Compound	Symmetry	System	Theory	Result
monoclinic As3 Mo2 P2 Rh1 Th4	Cm, #8	-	ML-r2SCAN	imaginary dielectric function ε_2(633 nm) 17.6
monoclinic O7 Rb1 Rh1 V2	P2/c, #13	-	ML-r2SCAN+U shifted to the HSE06 gap	predicted absorption onset relative to the band gap 0.103 eV
orthorhombic As2 Ca1 Cd1 O9 V1	Pnma, #62	-	ML-r2SCAN+U and HSE06	electronic contribution to the polarizability 18.5 Å³ per formula unit
tetragonal In3 Pd2 Ru1	P4/mmm, #123	-	ML-r2SCAN	L* (CIELAB colour) 75.4
tetragonal Al6 In8 P16 Si1 Zn1	P4̄, #81	-	ML-r2SCAN	largest longitudinal open-circuit electric field per unit uniaxial stress 4 mV m/N
monoclinic Ag3 Ba1 Sn2	C2/m, #12	-	ML-r2SCAN	interband ε_2 at 1.5 eV 16.3
monoclinic Be2 Mo1 O6 Ta1	P2₁/c, #14	-	ML-r2SCAN+U	second-order elastic constant C33 361 GPa
orthorhombic Cr1 Sb1 Te3	Pnma, #62	-	ML-r2SCAN	sound velocity v_T (shear mode) 1.71 km s⁻¹
orthorhombic In1 Mo1 Nb6	Pma2, #28	-	ML-r2SCAN	interband ε_2 at 1.25 eV 50.0
monoclinic O3 Pt1 S1	C2/m, #12	-	ML-r2SCAN+rVV10	incompressibility K 26 GPa
orthorhombic gadolinium chromite	-	-	ML-r2SCAN	second-order elastic constant C66 119.3 GPa
KBaZn4As4	P4/mmm	-	ML-r2SCAN+rVV10	interband ε_2 at 5 eV 10.6
hexagonal Ba6 Co8 Ni4 Si12 Sr3	P6₃/mmc, #194	neutral cobalt monovacancy, Co-rich	ML-r2SCAN	ΔM_tot 0.99 Bohr magnetons
rhombohedral Ba1 Ir1 P1 Sr1	R3m, #160	-	ML-r2SCAN+rVV10	average interband dielectric loss factor ε″ over the 800–2500 nm band 20.7
trigonal Al1 As1 Ge1 P2 V1	P3̄m1, #164	-	ML-r2SCAN	ρλ along the worst axis 196 ×10⁻¹⁶ Ω m²
orthorhombic Ga2 N4 Sr3	Pnna, #52	-	ML-r2SCAN	ω_LO,max 650 cm⁻¹